Rough figures, taken from calculations and perturbed at random.

The entry for the Ge impurity in Pt at T = 650 K records the approximate r²SCAN GB segregation energy at the energetically preferred site as -1.32 eV.
Within approximate r²SCAN, the GB segregation energy at the energetically preferred site for the Ir impurity in Pt at T = 450 K comes to -0.46 eV.
Within approximate r²SCAN, the GB segregation energy at the energetically preferred site for Ti in Pt at 500 K comes to -0.20 eV.
This section concerns the Si impurity in Ru at T = 400 K, whose GB segregation energy at the energetically preferred site in approximate r²SCAN is about -1.1 eV.
[approximate r²SCAN] The GB segregation energy at the energetically preferred site for the Cl impurity in W at T = 600 K is about -3.5 eV.
Our approximate r²SCAN estimate of the GB segregation energy at the energetically preferred site for S in W at 750 K is about -3.58 eV.
Approximate r²SCAN GB segregation energy at the energetically preferred site for the Si impurity in Ta at T = 650 K: -1.75 eV.
Question: For Ru in hcp Co at 450 K, what is the GB segregation energy at the energetically preferred site in approximate r²SCAN? Answer: -0.10 eV.
Approximate r²SCAN | the Ta impurity in W at T = 650 K | GB segregation energy at the energetically preferred site | about -0.1 eV
This section concerns Cu in Pd at 750 K, whose GB segregation energy at the energetically preferred site in approximate r²SCAN is about -0.36 eV.
